Learned estimates of DFT results for known or invented materials.

According to ML-r2SCAN with HSE06's shift, amorphous W52La40Mo8 oxynitride with 19% N (remark: a learned potential made the glass; this method failed a lab check) has an estimated Tauc gap of 3.70 eV.
At the ML-r2SCAN meta-GGA level, the (100) surface of Na2Li2Cu6Mg2As4S13 in I222 shows an ionisation energy of 4.98 eV.
At the ML-r2SCAN meta-GGA level, Sn2Y2BaSe8 in Cc shows a B0 of 29.5 GPa.
According to ML-r2SCAN+rVV10, non-crystalline Hf0.66Ge0.18Si0.16O2 (remark: a learned potential made the glass) has a volumetric mass density of 7.28 g/cm3.
At the ML-HSE06 hybrid DFT level, the (001) sodium bismuth disulfide surface in C2/c (from the bulk band edges) shows an ionisation energy of 4.85 eV.
According to ML-r2SCAN meta-GGA, Cu6Sr2P5 in I4/mmm has an E_f of -0.53 eV atom⁻¹.
According to ML-r2SCAN meta-GGA, Al2Cu3VZr2 in Pn-3m has an E_f of -0.31 eV atom⁻¹.
According to ML-r2SCAN+rVV10 with HSE06 band edges, the spinel-type ZnGa2O4(001)/Cu3Au(111) interface has an Ec − EF at the interface of 1.29 eV.